GaAs–InAsP (P fraction 0.5) heterointerface on GaSb(001) | ML-HSE06 with spin–orbit coupling (remark: this method failed a lab check) | valence band offset ΔEv (positive if lower in the second layer) 0.44 eV
ZnCdS (Zn fraction 0.375)–Si0.03125Ge0.84375Sn0.125 heterointerface on Si(110) | ML-HSE06 with spin–orbit coupling (remark: this method failed a lab check) | valence band offset ΔEv (positive if lower in the second layer) -2.26 eV
Cd0.4375Mg0.5625S0.4375Te0.5625–MgS heterointerface on ZnTe(001) | ML-HSE06 with spin–orbit coupling (remark: this method failed a lab check) | valence band offset ΔEv (positive if lower in the second layer) 1.50 eV
AlAs0.4375Sb0.5625/In0.25Al0.75As0.5625Sb0.4375 on GaP(110) | ML-HSE06 with spin–orbit coupling (remark: this method failed a lab check) | valence band offset ΔEv (positive if lower in the second layer) -0.09 eV
GaPSb (Sb fraction 0.5)–Ge heterointerface on Al0.1875Ga0.8125As(001) | ML-HSE06 with spin–orbit coupling (remark: this method failed a lab check) | valence band offset ΔEv (positive if lower in the second layer) -0.20 eV
Al0.6875Ga0.3125P/Al0.5Ga0.5P on GaP(110) | ML-HSE06 with spin–orbit coupling (remark: this method failed a lab check) | valence band offset ΔEv (positive if lower in the second layer) -0.10 eV
InAs–Al0.8125Ga0.1875As0.375Sb0.625 heterointerface on InP(001) | ML-HSE06 with spin–orbit coupling (remark: this method failed a lab check) | valence band offset ΔEv (positive if lower in the second layer) -0.06 eV
GaAs0.4375P0.5625/AlP on GaAs(110) | ML-HSE06 with spin–orbit coupling (remark: this method failed a lab check) | valence band offset ΔEv (positive if lower in the second layer) 0.75 eV
InGaAs (In fraction 0.6875)–Al0.9375Ga0.0625As0.5625Sb0.4375 heterointerface on GaAs0.1Sb0.9(110) | ML-HSE06 with spin–orbit coupling (remark: this method failed a lab check) | valence band offset ΔEv (positive if lower in the second layer) 0.03 eV
SiGe (Ge fraction 0.25)–Si0.6875Ge0.1875Sn0.125 heterointerface on Si0.9375Sn0.0625(001) | ML-HSE06 with spin–orbit coupling (remark: this method failed a lab check) | valence band offset ΔEv (positive if lower in the second layer) -0.35 eV
Sn0.6875Ga0.3125–In0.625Al0.25Ga0.125As0.3125P0.6875 heterointerface on Si(001) | ML-HSE06 with spin–orbit coupling (remark: this method failed a lab check) | valence band offset ΔEv (positive if lower in the second layer) 1.35 eV
AlAsP (P fraction 0.0625)–GaAsP (P fraction 0.375) heterointerface on GaAs(001) | ML-HSE06 with spin–orbit coupling (remark: this method failed a lab check) | valence band offset ΔEv (positive if lower in the second layer) -0.51 eV
AlAsSb (Sb fraction 0.5)–InGaAs (In fraction 0.8125) heterointerface on Al0.4375Ga0.5625As(001) | ML-HSE06 with spin–orbit coupling (remark: this method failed a lab check) | valence band offset ΔEv (positive if lower in the second layer) -0.07 eV
InAlP (In fraction 0.75)–In0.125Al0.625Ga0.25As0.4375Sb0.5625 heterointerface on InP(001) | ML-HSE06 with spin–orbit coupling (remark: this method failed a lab check) | valence band offset ΔEv (positive if lower in the second layer) -0.75 eV
InGaAs (In fraction 0.5625)–In0.3125Al0.6875As0.8125P0.1875 heterointerface on InP(001) | ML-HSE06 with spin–orbit coupling (remark: this method failed a lab check) | valence band offset ΔEv (positive if lower in the second layer) 0.33 eV
In0.125Al0.6875Ga0.1875N–AlGaN (Al fraction 0.25) heterointerface on GaN(0001) | ML-HSE06 with spin–orbit coupling (remark: this method failed a lab check) | valence band offset ΔEv (positive if lower in the second layer) -0.15 eV